Estimates for ideal, clean interfaces

1. P63/mmc AuSn(0001) on Cmcm Hf3AlN(001): ML-predicted r2SCAN+rVV10 work of separation (WoS) 3 J/m^2
2. P6/mmm YGa2(0001) on P63/mmc LaSeF(10-12): ML-predicted r2SCAN+rVV10 (remark: this method failed a lab check: work of separation) work of separation (WoS) 1.56 J/m^2
3. rhombohedral PdCoO2(01-15) deposited on cubic ScAs(100): ML-predicted r2SCAN+rVV10 work of separation (WoS) 2.04 J/m^2
4. tetragonal In(110) deposited on rhombohedral InBO3(10-14): ML-predicted r2SCAN+rVV10 (remark: this method failed a lab check: work of separation) work of separation (WoS) 0.62 J/m^2
5. tetragonal NbIr(100) deposited on rhombohedral AlF3(11-20): ML-predicted r2SCAN+rVV10 (remark: this method failed a lab check: work of separation) work of separation (WoS) 1.04 J/m^2
6. orthorhombic Zr2Se(010) deposited on trigonal PtSe2(0001): ML-predicted r2SCAN+rVV10 work of separation (WoS) 2.3 J/m^2
7. tetragonal CuAl2(101) deposited on cubic ScS(100): ML-predicted r2SCAN+rVV10 work of separation (WoS) 1.16 J/m^2
8. I4/m Ti4O5(100) on P-6m2 MoP(0001): ML-predicted r2SCAN+rVV10 work of separation (WoS) 3.53 J/m^2
9. hexagonal Ti2GaC(0001) deposited on orthorhombic NiGe(001): ML-predicted r2SCAN+rVV10 work of separation (WoS) 3.88 J/m^2
10. V(110) on Ti-ended Ti5Si3(10−11) (Mn5Si3 structure): ML-predicted r2SCAN+rVV10 (remark: this method has passed no lab check, and failed one on pairs that react) interfacial cleavage energy 4.17 J/m^2
11. Cmc21 Sr2Nb2O7(010) on Fm-3m CaS(100): ML-predicted r2SCAN+rVV10 work of separation (WoS) 0.57 J/m^2
12. W(100) [Im-3m] deposited on hexagonal Be(0001): ML-predicted r2SCAN+rVV10 work of separation (WoS) 4.46 J/m^2